These calculated values have been blurred a little, so none is exact

The nearest-neighbour pair of As at a site normally held by Si and a single P atom replacing Si in zinc-blende SiGe [F-43m] (an ordered alloy) was studied in approximate HSE06 (remark: As_Si–P_Si(+1) can rearrange into a lower defect; As_Si–P_Si can rearrange into a lower defect), where its ε(+2/+1) above the valence band maximum equals 0.81 eV. Within approximate HSE06, C on O's site next to a vacancy of O in HfZrO4 [Pc] (an ordered alloy) is found to have a -2/-4 charge-state transition energy above the VBM of 5.21 eV. O on C's site next to P on C's site in 4H-SiC was studied in approximate HSE06, where its transition level above valence band (+3/+1) equals 1.1 eV. Si on the Al sublattice adjacent to the Ga_Al substitutional defect in α-Al2O3 was studied in approximate HSE06 (remark: some electrons of Ga_Al–Si_Al(-3) may be the host's own), where its -1/-3 charge-state transition energy above the VBM equals 7.54 eV. The F_O-Ga_Zr pair in monoclinic ZrO2 was studied in approximate HSE06, where its (0/-2) level measured from the valence band maximum equals 4.76 eV. The Mg_Si-Na_i complex in quartz (SiO2) [P3221] was studied in approximate HSE06 (remark: the host may rearrange around Mg_Si–Na_i(+2); the host may rearrange around Mg_Si–Na_i(+1)), where its transition level above valence band (+2/+1) equals -0.13 eV. Within approximate HSE06, an empty La lattice site as a nearest neighbour of an empty O lattice site in rhombohedral LaAlO3 [R-3c] is found to have a +1/0 thermodynamic level (from VBM) of 0.62 eV. In on Cd's site next to a vacancy of Cd in zinc-blende CdTe was studied in approximate HSE06, where its E(+1/-1) − E_VBM equals 0.04 eV. Within approximate HSE06, aluminum substituting for silicon paired with a missing silicon atom in silicon is found to have a transition level above valence band (0/-1) of -0.03 eV. C on S's site next to C on S's site in tungstenite (WS2) [P63/mmc] was studied in approximate HSE06, where its position of the -1/-2 level above the VBM equals 0.6 eV. Within approximate HSE06, an O interstitial in bixbyite Y2O3 is found to have a +1/0 level relative to the VBM of 0.89 eV. Within approximate HSE06, the Mg_Ga-Mg_Ga pair in beta-Ga2O3 [C2/m] is found to have a -1/-2 ionization level above the VBM of 1.36 eV. Within approximate HSE06, a single Ba atom replacing Hf next to the Lu-on-Hf substitution in monoclinic HfO2 (remark: the host may rearrange around Ba_Hf–Lu_Hf(-1)) is found to have a ε(-1/-3) − E_V of 1.5 eV. Within approximate HSE06, Be on B's site next to a vacancy of N in h-BN is found to have a +2/0 charge-state transition energy above the VBM of -0.22 eV. Substitutional C on the O site next to Zn at a site normally held by In in bixbyite In2O3 [Ia-3] was studied in approximate HSE06 (remark: C_O–Zn_In(+5) may not be converged), where its E(+5/+3) − E_VBM equals 2.05 eV.